Output of a DFT surrogate for known or invented materials (not calculations):

With ML-r²SCAN, we obtain for a-Ge-As-Se (35 at.% As and 27 at.% Se, balance Ge) (remark: a learned potential made the glass) a DC dielectric constant of 18.4.
With ML-r²SCAN, we obtain for amorphous Zr56Y44 oxide (remark: a learned potential made the glass) a DC dielectric constant of 21.7.
Calculations on a-Si-Ge-Te-Se (32 at.% Ge, 27 at.% Te and 8 at.% Se, balance Si) with ML-r²SCAN (remark: a learned potential made the glass) yield a DC dielectric constant of 17.3.
With ML-r²SCAN, we obtain for amorphous Sn81Al15W4 oxide (remark: a learned potential made the glass) a DC dielectric constant of 14.0.
With ML-r²SCAN, we obtain for a-Te-K-Ge (11 at.% K and 7 at.% Ge, balance Te) (remark: a learned potential made the glass) a DC dielectric constant of 32.9.
With ML-r²SCAN, we obtain for amorphous Ge22Sb8S35Se35 (remark: a learned potential made the glass) a DC dielectric constant of 8.4.
With ML-r²SCAN, we obtain for amorphous Hf37Sb15Se48 (remark: a learned potential made the glass) a DC dielectric constant of 20.6.
Calculations on a-SiBLaON (24 at.% Si, 6.8 at.% B, 5 at.% La, 61 at.% O and 3.2 at.% N) with ML-r²SCAN (remark: a learned potential made the glass) yield a DC dielectric constant of 6.29.
With ML-r²SCAN, we obtain for Ag-Ge-P metallic glass (24 at.% Ge and 8 at.% P, balance Ag) (remark: a learned potential made the glass) a DC dielectric constant of 21.2.
Calculations on a-H-F-Co-O (34 at.% F, 16 at.% Co and 14 at.% O, balance H, mass density 2.539 g cm⁻³) with ML-r²SCAN (remark: a learned potential made the glass) yield a DC dielectric constant of 9.2.
Calculations on amorphous B34As18Se48 with ML-r²SCAN (remark: a learned potential made the glass) yield a DC dielectric constant of 8.9.
Calculations on amorphous tin titanium sodium oxide (Sn0.5Ti0.31Na0.19O1.715) with ML-r²SCAN (remark: a learned potential made the glass) yield a DC dielectric constant of 15.9.
With ML-r²SCAN, we obtain for a-H-Ta (39 at.% Ta, balance H, mass density 2.305 g cm⁻³) (remark: a learned potential made the glass) a DC dielectric constant of 16.2.
With ML-r²SCAN, we obtain for a-Te-Ge-Sn (21 at.% Ge and 9 at.% Sn, balance Te) (remark: a learned potential made the glass) a DC dielectric constant of 34.1.
Calculations on amorphous titanium silicon tantalum oxide (Ti0.69Si0.23Ta0.08O2.04) with ML-r²SCAN (remark: a learned potential made the glass) yield a DC dielectric constant of 17.9.
Calculations on amorphous gallium lead zinc oxide (Ga0.45Pb0.38Zn0.17O1.225) with ML-r²SCAN (remark: a learned potential made the glass) yield a DC dielectric constant of 15.8.
With ML-r²SCAN, we obtain for amorphous tin magnesium zinc oxide (Sn0.59Mg0.2Zn0.21O1.59) (remark: a learned potential made the glass) a DC dielectric constant of 14.0.
With ML-r²SCAN, we obtain for a-Te-Ge-As (11 at.% Ge and 8 at.% As, balance Te) (remark: a learned potential made the glass) a DC dielectric constant of 31.1.
With ML-r²SCAN, we obtain for amorphous Al87Ni13 oxide (remark: a learned potential made the glass) a DC dielectric constant of 9.0.
Calculations on a-SiHfON (30.1 at.% Si, 5.7 at.% Hf, 49.4 at.% O and 14.8 at.% N) with ML-r²SCAN (remark: a learned potential made the glass) yield a DC dielectric constant of 6.37.
Calculations on a-Te-Se-W (18 at.% Se and 17 at.% W, balance Te) with ML-r²SCAN (remark: a learned potential made the glass) yield a DC dielectric constant of 22.5.
Calculations on amorphous W49Mo44Hf7 oxide with ML-r²SCAN (remark: a learned potential made the glass) yield a DC dielectric constant of 10.9.
Calculations on a-SiHfNbBON (12.1 at.% Si, 11.4 at.% Hf, 6.4 at.% Nb, 5.7 at.% B, 49.5 at.% O and 14.8 at.% N) with ML-r²SCAN (remark: a learned potential made the glass) yield a DC dielectric constant of 12.0.
Calculations on a-Ge-Sb-As-Te (36 at.% Sb, 14 at.% As and 6 at.% Te, balance Ge) with ML-r²SCAN (remark: a learned potential made the glass) yield a DC dielectric constant of 31.3.
With ML-r²SCAN, we obtain for amorphous aluminum boron magnesium oxide (Al0.45B0.39Mg0.16O1.42) (remark: a learned potential made the glass) a DC dielectric constant of 6.64.
With ML-r²SCAN, we obtain for amorphous Hf-doped TeO2 (20 cation % Hf) (remark: a learned potential made the glass) a DC dielectric constant of 19.2.
With ML-r²SCAN, we obtain for amorphous zinc aluminum tungsten oxide (Zn0.74Al0.15W0.11O1.295) (remark: a learned potential made the glass) a DC dielectric constant of 13.0.
Calculations on Ag-In-As metallic glass (21 at.% In and 17 at.% As, balance Ag) with ML-r²SCAN (remark: a learned potential made the glass) yield a DC dielectric constant of 21.1.
Calculations on amorphous lanthanum tin silicon gallium oxide (La0.62Sn0.15Si0.15Ga0.08O1.65) with ML-r²SCAN (remark: a learned potential made the glass) yield a DC dielectric constant of 19.5.
With ML-r²SCAN, we obtain for amorphous zirconium yttrium aluminum oxide (Zr0.46Y0.29Al0.25O1.73) (remark: a learned potential made the glass) a DC dielectric constant of 18.8.
With ML-r²SCAN, we obtain for amorphous silicon boron zirconium titanium oxide (Si0.38B0.3Zr0.22Ti0.1O1.85) (remark: a learned potential made the glass) a DC dielectric constant of 7.25.
Calculations on amorphous Ag19As5Se70S6 with ML-r²SCAN (remark: a learned potential made the glass) yield a DC dielectric constant of 17.6.